Estimates, from a fitted model

Columns: ML-estimated energy gap [electron-volts]; ML-estimated total thermal conductivity [W/(cm K)]; ML-estimated Debye temperature [K]; ML-estimated enthalpy of formation [eV/at.]
Sn₂SbS₁.₀₅Se₀.₉₅I₃ 1.56, 0.00462, 143, -0.39
Yb₀.₃Gd₀.₇SbO₄ (I4₁/amd, #141) 3.90, 0.055, 406, -2.7
Ba₂PSbSe₅ 1.71, 0.0057, 179, -1.2
Cu₂HgSn₀.₄Ge₀.₆S₄ (I-4, #82) 1.18, 0.0129, 254, -0.39
Cs₂AgBiI₄.₂Br₁.₈ 2.00, 0.00279, 121, -1.1
Lu₃Si₅N₉O (Pbcm, #57) 4.14, 0.075, 577, -1.7
K₁.₈Cs₀.₂Se 2.22, 0.0153, 181, -1.3
CsPbBrF₂ 3.65, 0.00467, 144, -2.2